These calculated values have been blurred a little, so none is exact

monoclinic HfO2, O monovacancy immediately neighbouring the O vacancy
functional: approximate HSE06
0/-1 level relative to the VBM: 4.64 eV

α-Al2O3, C_Al-O_i complex
functional: approximate HSE06
ε(+2/+1) − E_V: 1.2 eV

α-quartz SiO2, nearest-neighbour configuration of a single Zr atom replacing Si and a single S atom replacing O
functional: approximate HSE06
location of ε(0/-1) above the valence band edge: 7.24 eV